ML estimates for known or invented materials (not first-principles results)

ML-r²SCAN predicts that one copper and one mercury atom with their lattice sites swapped in trigonal SnHgCu<sub>2</sub>S<sub>4</sub> [#156] (charge: 0) has an antisite pair formation energy (nearby sites) of 0.09 eV.
ML-r²SCAN gives one nickel and one fluorine atom with their lattice sites swapped in orthorhombic F<sub>2</sub>Ni [#62] (charge: 0) an antisite pair formation energy (nearby sites) of 7.35 eV.